Surrogate-model predictions

Compound & Method & Remark & Work of separation W_sep [J/m2] \\
\hline
I4/m Hf5Te4(110) on P-3m1 Ag2BaS2(0001) & ML-r2SCAN+rVV10 & this method failed a lab check: work of separation & 0.76 \\
Sb(0001) on BaO(001) (rock salt structure) & ML-r2SCAN+rVV10 & this method failed a lab check: a work of adhesion's change between two substrates & 0.37 \\
monoclinic Pt₃Si(11-1)/cubic LaRh₂(111) interface & ML-r2SCAN+rVV10 & - & 3.43 \\
hexagonal hafnium(0001)/orthorhombic IrGe(001) interface & ML-r2SCAN+rVV10 & - & 4.43 \\
Pm-3m RuAl(110) on P-6m2 TaN(11-20) & ML-r2SCAN+rVV10 & - & 3.98 \\
hcp erbium(10-11)/NaCl-type terbium arsenide (100) interface & ML-r2SCAN+rVV10 & - & 2.43 \\
rutile-type iridium oxide (101)/orthorhombic Y₄C₅(110) interface & ML-r2SCAN+rVV10 & - & 3.25 \\
hexagonal dysprosium(0001)/hexagonal close-packed osmium(0001) interface & ML-r2SCAN+rVV10 & - & 4.23 \\
Pm-3m Sr3SnO(100) on R-3 BaSnF6(10-10) & ML-r2SCAN+rVV10 & this method failed a lab check: work of separation & 2.12 \\
β-Co(100)/cubic TiW(110) [bcc (110)] interface & ML-r2SCAN+rVV10 & - & 5.67 \\
PtCoO₂(01−12) covered by rhenium(0001) & ML-r2SCAN+rVV10 & this method has passed no lab check, and failed one on pairs that react & 3.13 \\
monoclinic niobium diarsenide (001)/cubic rubidium chloride (110) interface & ML-r2SCAN+rVV10 & this method failed a lab check: work of separation & 0.59 \\
brookite-type titanium dioxide (001) covered by nickel(001) & ML-r2SCAN+rVV10 & this method failed a lab check: a work of adhesion's change between two substrates & 1.84 \\
orthorhombic PbBi₂S₄(001)/cubic zinc selenide (100) interface & ML-r2SCAN+rVV10 & - & 0.49 \\
cubic MgAu(100)/orthorhombic dimolybdenum carbide (010) interface & ML-r2SCAN+rVV10 & - & 2.93 \\
cubic nickel monoaluminide (110)/cubic NiMnSb(111) interface & ML-r2SCAN+rVV10 & - & 2.91 \\
R-3m PdCoO2(0001) on Fd-3m Bi2Ir2O7(111) & ML-r2SCAN+rVV10 & - & 3.11 \\
α-W(110)/cotunnite-type barium hydride (001) interface & ML-r2SCAN+rVV10 & this method failed a lab check: work of separation & 1.74 \\
cubic Ca₃SnO(110)/tetragonal copper indium sulfide (101) interface & ML-r2SCAN+rVV10 & - & 1.74 \\
hexagonal titanium(10-11)/cubic niobium-germanium(110) interface & ML-r2SCAN+rVV10 & - & 4.39 \\
tetragonal Nb₄N₅(001)/cubic sodium bromide (100) interface & ML-r2SCAN+rVV10 & this method failed a lab check: work of separation & 0.51 \\
α-Ta(110)/hexagonal hafnium(0001) interface & ML-r2SCAN+rVV10 & - & 4.33 \\
cubic Mo₃Ga(100)/cubic strontium sulfide (100) interface & ML-r2SCAN+rVV10 & this method failed a lab check: work of separation & 1.07 \\
A15 Nb₃Au(100)/B1 cadmium oxide (100) interface & ML-r2SCAN+rVV10 & this method failed a lab check: work of separation & 2.68 \\